Predictions of a model fitted to DFT.

Crystal, Symmetry, Method, ε(0)
Y2CaO5, C2/c, ML-r2SCAN+U and HSE06, 13.3
Ca2Mg(SO3)2·2H2O, P-1, ML-r2SCAN and r2SCAN+rVV10, 7.3
AgAlGeO4, I-4, ML-r²SCAN, 6.44
RbSiBr3, Pnma, ML-r²SCAN, 12.8
rubidium hexachlorouranate(IV), P-3m1, ML-r2SCAN+U and HSE06, 7.5
LaGdCo4F18, R-3, ML-r2SCAN+U and HSE06, 7.9
NaNpWO4(SO4), C2, ML-r²SCAN, 12.0
orthorhombic Dy2TiO5, -, ML-r²SCAN, 15.1
TlCl, Pm-3m, ML-r2SCAN and r2SCAN+rVV10, 36.4
Ca2Nb2O7, Cmc21, ML-r²SCAN, 51.4
lithium niobate, R-3, ML-r²SCAN, 22.4
CaBeTe2, I-42d, ML-r2SCAN and r2SCAN+rVV10, 9.9
Pb2ZrSnO6, P4mm, ML-r²SCAN, 84
Cu2ScGaO4, P-3m1, ML-r²SCAN, 11.1
manganese phosphorus trisulfide, P-31m, ML-PBEsol+U, 9.2
Ca3Ag2Te4, C2/m, ML-r2SCAN and r2SCAN+rVV10, 14.7
Mg11Ta4O18, Imm2, ML-r2SCAN+U and HSE06, 14.4
La2CoO4, P42/ncm, ML-PBEsol+U, 29.8
AgBS2O8, P4/ncc, ML-r²SCAN, 7.3
GaAlTeSe, P63mc, ML-r2SCANh, 8.5
TcO(PO4), P4/n, ML-r²SCAN, 8.9
gadolinium borate, R-3, ML-r2SCAN and HSE06, 12.6
Yb3LaO6, Cmc21, ML-r²SCAN, 17.7
BaCo(SeO3)2, C2/c, ML-r2SCAN+U and HSE06, 8.4
K2Ag3ReO6, C2/m, ML-HSE06, 12.3
BaMgZnF6, P-31c, ML-r²SCAN, 7.6
calcium nitride, R32, ML-r²SCAN, 15.6
SrCdSbF, P4/nmm, ML-HSEsol, 18.4
SrGa2O4, Pna21, ML-r2SCANh, 10.3
Cs2LiRh2F9, P2/m, ML-r²SCAN, 6.41
orthorhombic perovskite yttrium scandate, -, ML-r²SCAN, 26.3
Li7N2H, P1, ML-r²SCAN, 11.4